Machine-learning estimates, not calculations

{"compound": "wurtzite GaN", "space_group": "P63mc", "system": "Sn on Ga's site next to interstitial K", "method": "surrogate HSE06", "remark": "shallow levels aren't counted", "transition level above valence band (+2/0) [eV]": 3.09}
{"compound": "α-alumina", "space_group": "R-3c, rhombohedral", "system": "complex formed by Ta substituting for Al and Ti substituting for Al", "method": "ML-estimated HSE06", "remark": "shallow levels aren't counted", "transition level above valence band (0/-1) [eV]": 6.44}
{"compound": "m-hafnium oxide", "system": "complex formed by Y substituting for Hf and a Hf vacancy defect", "method": "ML-HSE06", "remark": "shallow levels aren't counted", "transition level above valence band (0/-1) [eV]": 1.11}
{"compound": "4H-silicon carbide", "system": "complex formed by Al substituting for C and B substituting for C", "method": "ML-estimated HSE06", "remark": "shallow levels aren't counted", "transition level above valence band (-1/-2) [eV]": 2.27}